Estimates for ideal, clean interfaces

crystal & theory & remark & work of separation [J/m²] \\
\hline
orthorhombic Cu3Al(100) on hexagonal LaCu2(10-10) & estimated r2SCAN+rVV10 & - & 2.7 \\
Ir(111) coating on MoN(10−10) & estimated r2SCAN+rVV10 & this method has passed no lab check, and failed one on pairs that react & 3 \\
hexagonal Sr(0001) on monoclinic MoO2(100) & estimated r2SCAN+rVV10 & - & 2.2 \\
tetragonal WB(112) on cubic TbMg(100) & estimated r2SCAN+rVV10 & - & 3.5 \\
tetragonal Sn(100) on cubic KHgF3(100) & estimated r2SCAN+rVV10 & this method failed a lab check: work of separation & 1.8 \\
tetragonal FePt(001) on cubic ThP(100) & estimated r2SCAN+rVV10 & - & 3.3 \\
cubic Ta(100) on cubic BP(100) & estimated r2SCAN+rVV10 & this method failed a lab check: work of separation & 5.5 \\
hexagonal Pt2Ge(10-10) on hexagonal NiAs(10-10) & estimated r2SCAN+rVV10 & - & 2.1 \\
tetragonal YSi2(001) on rhombohedral KErS2(0001) & estimated r2SCAN+rVV10 & this method failed a lab check: work of separation & 0.3 \\
tetragonal LaOF(001) on cubic ScAuSn(100) & estimated r2SCAN+rVV10 & - & 1.3 \\
cubic CoGa(110) on cubic Co2FeAl(110) & estimated r2SCAN+rVV10 & - & 4.7 \\
orthorhombic TiSi(001) on rhombohedral MgPSe3(0001) & estimated r2SCAN+rVV10 & this method failed a lab check: work of separation & 0.7 \\
cubic ThGe(100) on tetragonal La2O2Te(103) & estimated r2SCAN+rVV10 & this method failed a lab check: work of separation & 1.4 \\
cubic Li(110) on tetragonal PbClF(001) & estimated r2SCAN+rVV10 & this method failed a lab check: work of separation & 1 \\
Fd-3m LaPt2(111) on Pm-3m NdCd(111) & estimated r2SCAN+rVV10 & - & 3.2 \\
tetragonal Zr5Te4(110) on monoclinic NbSb2(10-1) & estimated r2SCAN+rVV10 & - & 0.9 \\
tetragonal CoSn2(110) on orthorhombic Na2PtO2(011) & estimated r2SCAN+rVV10 & this method failed a lab check: work of separation & 0.7 \\
tetragonal HfSiS(001) on cubic LaSb(100) & estimated r2SCAN+rVV10 & - & 0.5 \\
Pb(001) coating on MgF2(100) & estimated r2SCAN+rVV10 & this method failed a lab check: a work of adhesion's change between two substrates & 0.3 \\
Pm-3m YAg(110) on Fm-3m LiBr(100) & estimated r2SCAN+rVV10 & this method failed a lab check: work of separation & 0.4 \\
rhombohedral PtTe(0001) on InSe(0001) (P63/mmc) & estimated r2SCAN+rVV10 & this method failed a lab check: work of separation & 0.4 \\
trigonal Ni2In3(01-11) on cubic PaIr3(100) & estimated r2SCAN+rVV10 & - & 3.2 \\
cubic CoS2(100) on rhombohedral Ni3S2(01-12) & estimated r2SCAN+rVV10 & - & 2 \\
cubic Mo(111) on orthorhombic La3TaO7(110) & estimated r2SCAN+rVV10 & this method failed a lab check: work of separation & 1.8 \\
trigonal PtTe2(0001) on orthorhombic Ta3N5(001) & estimated r2SCAN+rVV10 & this method failed a lab check: work of separation & 0.7 \\
P4/mmm TaRu(111) on P4/mmm CoPt(100) & estimated r2SCAN+rVV10 & - & 5.7 \\
W(100) (Im-3m) on orthorhombic Pb2OClF(010) & estimated r2SCAN+rVV10 & this method failed a lab check: work of separation & 1 \\
I4/mcm Zr2Ni(211) on Pm-3m CoAl(110) & estimated r2SCAN+rVV10 & - & 3.9 \\
cubic LaNi2(110) on monoclinic SrAl4O7(001) & estimated r2SCAN+rVV10 & this method failed a lab check: work of separation & 1.8 \\
cubic Ni(100) on W(111) (Im-3m) & estimated r2SCAN+rVV10 & - & 4.7 \\
tetragonal WSi2(101) on tetragonal MgGeAs2(100) & estimated r2SCAN+rVV10 & this method failed a lab check: work of separation & 1.6 \\
monoclinic Ni3Sn4(20-1) on rhombohedral RbTmS2(0001) & estimated r2SCAN+rVV10 & this method failed a lab check: work of separation & 0.4 \\